# Learned estimates of DFT results for real and hypothetical materials (not first-principles results)

formula  symmetry  method  predicted energy gap [eV]
Rb3Ac2AuS4  P21/m  an ML model of an optimally tuned hybrid with spin-orbit coupling  2.12
Co2MoGe3  P21/m  ML-DFT-HSE06  0.00
AgCuRhO4  Imma  ML-DFT-HSE06  0.00
Cs3In2CdCl9  P-3m1  ML-DFT-HSE06  0.00